Estimates from a network trained on simulations for possibly hypothetical materials:

ML-DFT (r2SCAN) gives LaGe₃N₅ [Pna2₁, No. 33] an isotopically pure average lattice thermal conductivity at 300 K (r2SCAN, BTE) of 3.4 W/m-K.
ML-DFT (r2SCAN) predicts that Li₂Cd₂O₃ [P4₃2₁2, No. 96] (at T = 300 K) has an isotopically pure lattice thermal conductivity of 4.2 W/m-K.
ML-DFT (r2SCAN) gives ordered CaTa₂.₅Nb₇.₅O₁₈ [P1, No. 1] (at T = 300 K) an isotopically pure lattice thermal conductivity of 5.4 W/m-K.
ML-r2SCAN+rVV10 predicts that Na₆FeS₄ [P6₃mc, No. 186] has an isotopically pure average lattice thermal conductivity at 300 K (r2SCAN, BTE) of 1.37 W/m-K.
ML-r2SCAN+rVV10 gives HfSiTe₄ [Cmc2₁, No. 36] (at T = 300 K) an isotopically pure lattice thermal conductivity of 4.1 W/m-K.
ML-DFT (r2SCAN) gives Ba₆Y₂Ge₃Sb₂O₂₀ [P2₁/c, No. 14] an isotopically pure average lattice thermal conductivity at 300 K (r2SCAN, BTE) of 1.33 W/m-K.
ML-r2SCAN+rVV10 predicts that KPrSiS₄ [P2₁, No. 4] has an isotopically pure average lattice thermal conductivity at 300 K (r2SCAN, BTE) of 0.93 W/m-K.
ML-r2SCAN+rVV10 predicts that CaHoTm2SbTe7 [P2/m] has an isotopically pure average lattice thermal conductivity at 300 K (r2SCAN, BTE) of 2.03 W/m-K.
ML-DFT (r2SCAN) predicts that CsAtF₂ [R3̄m, No. 166] (at T = 300 K) has an isotopically pure lattice thermal conductivity of 0.76 W/m-K.
ML-r2SCAN+rVV10 gives CsIn₃P₂Te₂ [I4̄m2, No. 119] (temperature: 300) an isotopically pure average lattice thermal conductivity at 300 K (r2SCAN, BTE) of 1.98 W/m-K.
ML-r2SCAN+rVV10 predicts that ordered Cs₁.₅Rb₀.₅NpSe₃ [C2/m, No. 12] (at T = 300 K) has an isotopically pure lattice thermal conductivity of 1.32 W/m-K.
ML-r2SCAN+U gives Ba₂ScMo₃O₁₂ [P3m1, No. 156] (at T = 300 K) an isotopically pure lattice thermal conductivity of 1.04 W/m-K.
ML-r2SCAN+rVV10 predicts that C16H10 [P63/mmc] (temperature: 300) has an isotopically pure average lattice thermal conductivity at 300 K (r2SCAN, BTE) of 7.4 W/m-K.
ML-r2SCAN+U gives NaPuMo2O8 [I-4] (at 300 K) an isotopically pure lattice thermal conductivity of 2.39 W/m-K.
ML-DFT (r2SCAN) gives Tl₂(FAsO₃)₃ [P6₃/m, No. 176] (at T = 300 K) an isotopically pure lattice thermal conductivity of 0.74 W/m-K.
ML-DFT (r2SCAN) predicts that Li₂PbO₃ [C2/c, No. 15] (temperature: 300) has an isotopically pure average lattice thermal conductivity at 300 K (r2SCAN, BTE) of 1.60 W/m-K.
ML-DFT (r2SCAN) predicts that MgSbO2Cl [Cmcm] (at 300 K) has an isotopically pure lattice thermal conductivity of 4.9 W/m-K.
ML-r2SCAN+rVV10 gives Li₂TbYTe₄ [Cm, No. 8] (at T = 300 K) an isotopically pure lattice thermal conductivity of 2.19 W/m-K.
ML-r2SCAN+rVV10 predicts that GaSiO₃ [P3̄1m, No. 162] (at T = 300 K) has an isotopically pure lattice thermal conductivity of 46 W/m-K.
ML-DFT (r2SCAN) predicts that Be₁₄CdBaO₁₆ [P4/mmm, No. 123] has an isotopically pure average lattice thermal conductivity at 300 K (r2SCAN, BTE) of 15.4 W/m-K.
ML-r2SCAN+rVV10 gives Mn₂HfSe₄ [Pmn2₁, No. 31] (at T = 300 K) an isotopically pure lattice thermal conductivity of 1.28 W/m-K.
ML-DFT (r2SCAN) gives MgAl2GeN4 [Pmn21] an isotopically pure average lattice thermal conductivity at 300 K (r2SCAN, BTE) of 97 W/m-K.
ML-DFT (r2SCAN) gives Ge7PbS8O8 [Immm] (at 300 K) an isotopically pure lattice thermal conductivity of 2.85 W/m-K.
ML-DFT (r2SCAN) gives NaLi₆TaO₆ [R3̄m, No. 166] (temperature: 300) an isotopically pure average lattice thermal conductivity at 300 K (r2SCAN, BTE) of 7.6 W/m-K.
ML-DFT (r2SCAN) gives Ga₂GeS [I4̄2d, No. 122] (at T = 300 K) an isotopically pure lattice thermal conductivity of 10.2 W/m-K.
ML-DFT (r2SCAN) gives MgBe₂N₂ [P1, No. 1] an isotopically pure average lattice thermal conductivity at 300 K (r2SCAN, BTE) of 23.2 W/m-K.
ML-r2SCAN+rVV10 predicts that LiMg3MnTl3I9Br3 [Pnma] (at 300 K) has an isotopically pure lattice thermal conductivity of 0.34 W/m-K.
ML-DFT (r2SCAN) gives La₂CuInS₅ [Pnma, No. 62] (at T = 300 K) an isotopically pure lattice thermal conductivity of 1.35 W/m-K.
ML-r2SCAN+rVV10 gives In₂Si₅Se₈S₄ [P2₁, No. 4] (temperature: 300) an isotopically pure average lattice thermal conductivity at 300 K (r2SCAN, BTE) of 1.17 W/m-K.
ML-r2SCAN+rVV10 gives InCl₃ [C2/m, No. 12] (at T = 300 K) an isotopically pure lattice thermal conductivity of 2.26 W/m-K.
ML-DFT (r2SCAN) gives Pb₄Ge₂O₇(O₃) [Imm2, No. 44] an isotopically pure average lattice thermal conductivity at 300 K (r2SCAN, BTE) of 1.43 W/m-K.
ML-DFT (r2SCAN) gives Ba₃SeO₆ [R3̄, No. 148] (at T = 300 K) an isotopically pure lattice thermal conductivity of 1.55 W/m-K.